Neural-network predictions for possibly hypothetical materials

| Compound | Space group | Case | Theory | Remark | Result |
|---|---|---|---|---|---|
| CdSe | F-43m | V(Se)^× defect, μ_Se at the Se-rich limit | ML-hybrid DFT (HSE06) | - | defect formation enthalpy ΔH_f 3.0 eV |
| a-Al2O3–crystalline Ti3MoC4 interface | - | - | ML-DFT (r2SCAN) | a learned potential made the glass | work per unit area to separate the interface without relaxation 1.0 J m-2 |
| MgGa2 | P-3m1 | (11-20) slab | ML-DFT (r2SCAN) | - | surface energy γ 0.6 J m-2 |
| Ba6Na11La11 | C2/m | - | ML-r2SCAN+rVV10 | - | E_f 0.1 eV atom⁻¹ |
| Ru5Co2 | R-3m | (11-20) slab | ML-DFT (r2SCAN) | - | E_ads of HCOO (r2SCAN) -2.1 eV |
| interface of AlAsSb (12.5% Sb) with AlP, strained to GaAs (001) | - | - | ML-HSE06 + spin-orbit coupling | this method failed a lab check | conduction band offset of AlP with respect to AlAs0.875Sb0.125 -0.4 eV |
| La4NbNi4O15 | R-3 | V(O)^× defect, μ_O at the O-rich limit | ML-r2SCAN+U | - | defect formation enthalpy ΔH_f 1.5 eV |
| amorphous Si54Hf27Ta19 oxide | - | - | ML-r2SCAN+rVV10 | a learned potential made the glass | mass density (ρ) 4.9 g cm⁻³ |
| CdSe(10-10)–Pt3Si interface | - | - | ML-DFT (r2SCAN) | - | interface energy per unit area 0.9 J m-2 |
| a-HfO2–Nb3Ca interface | - | - | ML-DFT (r2SCAN) | a learned potential made the glass | work per unit area to separate the interface without relaxation 2.7 J m-2 |
| interface of Al0.0625Ga0.9375As0.125Sb0.875 with InAsP (56.25% P), strained to InAs (001) | - | - | ML-HSE06 + spin-orbit coupling | this method failed a lab check | valence band offset of Al0.0625Ga0.9375As0.125Sb0.875 with respect to InAs0.4375P0.5625 0.7 eV |
| RbLaSiSe4 | P2_1/m | - | ML-r2SCAN+rVV10 | - | electron effective mass m* 1.2 mₑ |